According to ML-DFT-r2SCAN, orthorhombic Ni₇Fe₆Ga₂Al₄Zr₂ in Pmmm has a log moment slope with log volume of 1.1.

According to ML-DFT-r2SCAN, ThZrMnMoC4 in P-62m has a Young's modulus of 301 GPa.

At the ML-r2SCAN+rVV10 level, triclinic C₁₄H₇Ag₂FN₂O₃ in P1̄ shows a cohesive energy of 5.3 eV/atom.

According to ML-DFT-r2SCAN, hexagonal InPdCa in P6₃/mmc has a least unscreened plasma energy over polarisations of 5.0 eV.

According to ML-DFT-r2SCAN, orthorhombic Zn₂RhCa in Cmcm has an interband ε2 (1.5 eV) of 23.

At the ML-DFT-r2SCAN level, YBr2F in C2/c shows an ionic permittivity of 5.

At the ML-r2SCAN+rVV10 level, monoclinic CoRb₆Se₄ in C2/c shows a vibrational free energy (298 K) of -71 meV/atom.

According to ML-r2SCAN+U, the (010) face of monoclinic MoY₂CaO₆ in P2₁/c (from the bulk band edges) has an electron affinity of 2.8 eV.

According to ML-r2SCAN+rVV10, monoclinic HgLa₆As₃S₂ in C2/m has an absorption of a small sphere in water (400 to 700 nm) of 13 μm²/μm³.

At the ML-r2SCAN with HSE06 band edges level, the point defect Mg(Al) in kappa-aluminium oxide (at the chemical potential limit most favorable to the defect) (remark: further charges may be stable) shows a formation energy with Fermi level at valence band top (charge 0) of 1.8 eV.

According to ML-r2SCAN+U, tetragonal GeNbO₄ in I4̄ has a widest phonon gap of 229 cm-1.

At the ML-r2SCAN shifted to the HSE06 gap level, YWN3 in P21/m shows a direct absorption at 589 nm of 0 per μm.

According to ML-DFT-r2SCAN, orthorhombic Pt₅MnSc₆ in Cmmm has a volume of 18 Å³/atom.

At the ML-r2SCAN+rVV10 shifted to the HSE06 gap level, triclinic C₈H₁₄Cl₂Au₂S₂Hf in P1̄ shows a Abbe number of 20.

According to ML-r2SCAN+rVV10 shifted to the HSE06 gap, orthorhombic Si₁₇H₁₄O₆Te in Amm2 has a Abbe number of 13.

According to ML-DFT-r2SCAN, the (11-20) surface of MgPbF6 in R-3 (from the bulk band edges) has an electron affinity of 7.3 eV.

At the ML-r2SCAN+U level, monoclinic Zn₂GeTa₂O₈ in C2/c (300 K) shows a tunnelling percent of conductivity of 31.

According to ML-DFT-r2SCAN, Y4TiSi2O9F6 in Cmcm has an isochoric specific heat at 298 K of 0.57 J/(g K).

According to ML-DFT-r2SCAN, Ce4IrCu2Si3HCl in P3m1 has a magnetisation of 0.10 T.

According to ML-r2SCAN+rVV10, Hf(0001) on SrO(001) (rock salt structure) has a spacing of 2.5 Å.

At the ML-DFT-r2SCAN level, the neutral point defect Va(O) in monoclinic Sc₂SrSi₃O₁₀ in P2₁/m (O-rich growth conditions) shows a change of net moment of 0.0 μB.

According to ML-r2SCAN and HSE06, trigonal RuVBiO₆ in P312 has an elastic constant (C13) of 110 GPa.

According to ML-DFT-r2SCAN, orthorhombic Pt₈Ir₃Mo₂NiMg₁₃ in Pca2₁ has a unscreened plasma energy of free electrons of 3.8 eV.

According to ML-DFT-r2SCAN, trigonal Ga₈Tb₃Tm in P3m1 has a states at Fermi level of 0.33 per eV per atom.

At the ML-DFT-r2SCAN level, hexagonal Ru₄Sn₆Cu₅ in P6₃/mmc shows an interband ε2 (0.5 eV) of 68.

According to ML-r2SCAN+rVV10, the (101̄1) face of trigonal Mg₅CaP₄ in P3̄m1 has a predicted gap at face of 1.6 eV.

According to ML-r2SCAN+U, MgCo3Cr8O16 in P-4m2 (at 300 K) has a lattice thermal conductivity (c) of 37 W/(m K).

At the ML-DFT-r2SCAN level, monoclinic ordered Pd₂As₀.₅Sb₀.₅ in C2/m shows a resistivity times mean free path of 14 ×10⁻¹⁶ Ω m².

At the ML-DFT-r2SCAN level, the (100) face of monoclinic La₂SiGa₂ in C2/m shows a tensile surface stress averaged over directions of 0.8 N/m.

At the ML-r2SCAN+U level, rhombohedral VZnCuO₄ in R3̄ shows a hole density of states mass of 18 m_e.

According to ML-DFT-r2SCAN, tetragonal Sn₄LaCa₃Ba₂ in I4/mmm has a formation energy with spin-orbit coupling of -0.8 eV/atom.

At the ML-DFT-r2SCAN level, triclinic Be₂Sc₃Ba₂B₃O₁₃ in P1̄ shows an electron density of states mass of 6 m_e.